Estimates from a network trained on simulations for known or invented materials

With ML-DFT-r2SCAN, we obtain for HfSiO$_4$ covered by crystalline Y, with 4.5 interfacial O atoms per nm² (remark: a learned potential made the glass) an unrelaxed work of adhesion of 3.2 J m⁻². With ML-r2SCAN+rVV10 with HSE06 band edges, we obtain for the SrNb$_4$O$_6$ (001)/Sr$_3$P$_4$ (110) interface (remark: this method failed a lab check) a Schottky barrier Φ$_n$ of 0.5 eV. With ML-r2SCAN+rVV10, we obtain for the (-111) surface of C32H30CoN2O10 in P-1 a valence band maximum below the vacuum level of 4.7 eV. Calculations on Ta$_2$O$_2$N in P$\bar{6}$ with ML-DFT-r2SCAN yield a plasma frequency ω$_p$ of 2.3 eV. Calculations on double perovskite Sr$_2$InNbO$_6$ in P2$_1$/c (at a temperature of 300 K) with ML-DFT-r2SCAN yield a κ$_L$ (isotopically pure) of 4 W m⁻¹ K⁻¹. With ML-r2SCAN+rVV10, we obtain for C26H20N2O8 in P-1 an effective mass of holes of 9 mₑ. With ML-DFT-HSE06, we obtain for SrZn$_3$Ti$_4$O$_{12}$ in Pm an ε$_∞$ of 5.2. With ML-DFT-HSE06, we obtain for the Al$_2$Ge$_2$O$_7$ (001) surface in P2$_1$/c (from the bulk band edges) a valence band maximum below the vacuum level of 9.8 eV. Calculations on Li$_3$Ac$_2$Ta$_3$N$_2$O$_{17}$ in R3m (at a temperature of 300 K) with ML-DFT-r2SCAN yield a κ$_L$ (isotopically pure) of 1.8 W m⁻¹ K⁻¹. With ML-DFT-HSE06, we obtain for AsSeBS$_4$ in P2$_1$ an ε$_∞$ of 5.3. With ML-r2SCAN+rVV10, we obtain for the Ga$_4$GeO$_8$ (20$\bar{1}$)/Sr (0001) interface (remark: this method failed a lab check) an ideal work of separation of 2.2 J m⁻². With ML-DFT-r2SCAN, we obtain for YPt$_3$ in Pm$\bar{3}$m an electrical resistivity at 300 K of 13 micro-ohm cm.